Output of a DFT surrogate

ML-r²SCAN with HSE06's shift run on tin calcium oxide glass (Sn0.76Ca0.24O1.76) (remark: a learned potential made the glass; this method failed a lab check) finished: estimated Tauc gap = 2.69 eV
ML-r²SCAN with HSE06's shift run on amorphous Si87Ni13 oxide (remark: a learned potential made the glass; this method failed a lab check) finished: estimated Tauc gap = 5.80 eV